Estimates, from a fitted model

Columns: ML-estimated ionization energy IE [eV]; ML-estimated Debye temperature [K]; ML-estimated thermal conductivity [W/mK]
LaTlTe$_{2}$Rh$_{2}$Se$_{3}$ is 5.0, 188, 1.52
BaMg$_{2}$As$_{2}$ is 4.3, 318, 4.95
Eu$_{2}$BIC$_{2}$ is 3.8, 222, 3.35
In2SbP [I-42d] is 5.2, 241, 7.8
monoclinic Cu$_{1.89}$Li$_{0.11}$SnS$_{3}$ [#9] is 5.5, 283, 1.83
Ga$_{0.75}$Al$_{0.25}$P is 6.0, 454, 30.0
Sn3P4 [Fd-3m] is 5.2, 297, 4.95
cubic In$_{0.78}$Ga$_{0.22}$As [#216] is 5.3, 256, 8.8
tetragonal SrMgSeF [#129] is 4.9, 310, 3.48
Rb$_{6}$Tb$_{2}$OsCl$_{16}$ is 5.8, 159, 0.63
Cs$_{3}$I$_{2}$Cl is 6.3, 136, 0.77
magnesium germanium diphosphide is 5.7, 400, 21.5
H8O2S2I3BrN4 is 6.5, 173, 0.96
H$_{6}$PtCNCl$_{3}$ is 6.9, 201, 1.28